Surrogate-model predictions

| Compound | Theory | Remark | Work of separation [J/m²] |
|---|---|---|---|
| tetragonal Cu2ZnGeS4(001) deposited on cubic PtP2(100) | ML-estimated r²SCAN+rVV10 | - | 0.95 |
| cubic BaS(100) deposited on hexagonal LiO(0001) | ML-estimated r²SCAN+rVV10 | - | 0.71 |
| cubic TbZn(110) deposited on hexagonal Ti3Al(0001) | ML-estimated r²SCAN+rVV10 | - | 2.96 |
| I4/m Ti4O5(100) on I4/mmm MoSi2(001) | ML-estimated r²SCAN+rVV10 | - | 2.62 |
| tetragonal In(001) deposited on cubic HfRu(111) | ML-estimated r²SCAN+rVV10 | - | 3.32 |
| orthorhombic CrB4(101) deposited on orthorhombic CoAsS(010) | ML-estimated r²SCAN+rVV10 | this method failed a lab check: work of separation | 2.01 |
| Pb(111)/AlF3(10−10) (rhombohedral trifluoride structure) interface | ML-estimated r²SCAN+rVV10 | this method failed a lab check: a work of adhesion's change between two substrates | 0.22 |
| cubic ZrC(100) deposited on orthorhombic NiSi(011) | ML-estimated r²SCAN+rVV10 | - | 2.73 |
| R-3m Sb(0001) on R3m MoS2(0001) | ML-estimated r²SCAN+rVV10 | this method failed a lab check: work of separation | 0.28 |
| Ga(010) on YB2(10−11) (aluminium diboride structure) | ML-estimated r²SCAN+rVV10 | this method has passed no lab check, and failed one on pairs that react | 2.42 |
| P-43n Ag3PO4(110) on P4mm PbTiO3(210) | ML-estimated r²SCAN+rVV10 | - | 1.13 |
| P-6m2 MoC(10-10) on P42/nmc ZrO2(001) | ML-estimated r²SCAN+rVV10 | this method failed a lab check: work of separation | 1.27 |